formula  space group  method  bulk modulus (K) [GPa]
CaAl2Sn15  P1  ML-r2SCAN  43